Estimated by a model fitted to DFT

Formula & Theory & Remark & Interfacial work of separation [J m⁻²] \\
\hline
cubic ZrMo₂(110)/orthorhombic YF₃(010) interface & ML-estimated r2SCAN+rVV10 & this method failed a lab check: work of separation & 1.04 \\
orthorhombic Ni₂Ge(001)/cubic SrTiO₃(100) interface & ML-estimated r2SCAN+rVV10 & this method failed a lab check: work of separation & 1.77 \\
P42/mnm CrO2(101) on I41/amd Mo2N(100) & ML-estimated r2SCAN+rVV10 & - & 2.78 \\
cubic CoSi₂(111)/cubic Cs₂GeF₆(111) interface & ML-estimated r2SCAN+rVV10 & this method failed a lab check: work of separation & 0.39 \\
orthorhombic RbO(001)/cubic KCl(100) interface & ML-estimated r2SCAN+rVV10 & - & 0.18 \\
D8m V₅Si₃(101)/hexagonal Zn(0001) interface & ML-estimated r2SCAN+rVV10 & - & 2.8 \\
cubic Pd₃Sn(110)/monoclinic ZrTe₃(101̄) interface & ML-estimated r2SCAN+rVV10 & - & 2.04 \\
rhombohedral CaMgC₂O₆(101̄1)/orthorhombic CrSBr(001) interface & ML-estimated r2SCAN+rVV10 & - & 0.24 \\